Surrogate-model predictions

Formula, Space group, System, Method, Remark, Result
o-hafnium oxide, "Pca2_1, orthorhombic", Cu–Sc defect pair (Cu_Hf–Sc_Hf), surrogate DFT-HSE06, shallow levels aren't counted, (2-/3-) CTL below the CBM 4.01 eV
low quartz (silica), -, As–Be defect pair (As_Si–Be_Si), ML-DFT-HSE06, shallow levels aren't counted, (0/1-) CTL below the CBM 5.78 eV